Estimated by a model fitted to DFT

crystal	functional	remark	work of separation [J/m2]
monoclinic Ca3WO6 (10-1) grown on cubic BeTe (110)	ML-predicted r2SCAN+rVV10	-	1.59
Fd-3m ZrMo2(111) on Fm-3m Ir(111)	ML-predicted r2SCAN+rVV10	-	6.28
P4/mmm FeNi(100) on Fm-3m TiN(100)	ML-predicted r2SCAN+rVV10	-	2.28
F-43m InP(100) on P4/nmm LaOCl(001)	ML-predicted r2SCAN+rVV10	-	0.55
cubic Cu3Au (100) grown on tetragonal Ag2ZnSnS4 (103)	ML-predicted r2SCAN+rVV10	this method failed a lab check: work of separation	1.99
cubic Pt (100) grown on cubic V3Si (111)	ML-predicted r2SCAN+rVV10	-	5.6
cubic PrHg (110) grown on cubic AlSb (110)	ML-predicted r2SCAN+rVV10	this method failed a lab check: work of separation	1.44
cubic Ca (110) grown on monoclinic ScAl3N4 (010) [wurtzite (11-20)]	ML-predicted r2SCAN+rVV10	this method failed a lab check: work of separation	1.46
orthorhombic HfSi2 (010) grown on tetragonal ZnIn2Se4 (100)	ML-predicted r2SCAN+rVV10	this method failed a lab check: work of separation	1.32
orthorhombic Pd2B (010) grown on hexagonal AlTi4N3 (0001)	ML-predicted r2SCAN+rVV10	-	4.23
RuAl(110) on BaO(001) (rock salt structure)	ML-predicted r2SCAN+rVV10	this method failed a lab check: a work of adhesion's change between two substrates	0.92
tetragonal CrO2 (100) grown on cubic GaN (110)	ML-predicted r2SCAN+rVV10	this method failed a lab check: work of separation	1.13
tetragonal AgAlSe2 (101) grown on cubic MgO (100)	ML-predicted r2SCAN+rVV10	-	0.73
Fddd RuGa2(010) on P42/mnm TiO2(100)	ML-predicted r2SCAN+rVV10	-	0.8
orthorhombic PdGe (101) grown on cubic Fe (110)	ML-predicted r2SCAN+rVV10	-	3.65
cubic TiC (100) grown on orthorhombic FeAl3Si2 (001)	ML-predicted r2SCAN+rVV10	-	3.08